Machine-learning estimates for possibly hypothetical materials

Calculations on NbPt2 on Si(111) with ML-r²SCAN with HSE06 band edges (remark: this method failed a lab check) yield a Schottky barrier to the conduction band of 0.7 eV.
With ML-r²SCAN+rVV10, we obtain for SrCaYInTe4 (P2/m) a bulk elastic modulus of 38 GPa.
Calculations on the As4Te2S4 (114) surface (I41/amd) with ML-r²SCAN+rVV10 yield an ionisation energy of 5.3 eV.
With ML-r²SCAN, we obtain for crystalline MoBaC2 on amorphous HfO2 (remark: a learned potential made the glass) a rigid work of separation of 2.2 J/m^2.
Calculations on Lu2HfN3 (Fddd) with ML-r²SCAN yield a bulk elastic modulus of 220 GPa.
Calculations on P42/mnm MgF2(101) on Fm-3m SrO(100) with ML-r²SCAN+rVV10 with HSE06 band edges yield a band offset VBM(MgF2) − VBM(SrO) of -4.3 eV.
With ML-r²SCAN with HSE06 band edges, we obtain for a Sn atom occupying a Cd lattice site in Cd2O(SeO4) (P-421c) (at the allowed chemical potentials that minimize its formation energy) (remark: further charges may be stable) a formation energy ΔEf with the Fermi level at the center of the bandgap of 0.2 eV.
With ML-r²SCAN, we obtain for the (11-20) surface of Ca3Pd2 (R-3) an E_surf of 0.7 J/m^2.